| compound | space group | system | functional | E_vac − E_VBM [eV] |
|---|---|---|---|---|
| GaSbS3 | Pnma, orthorhombic | (101) surface, from the bulk band edges | ML-r²SCAN+rVV10 | 5.73 |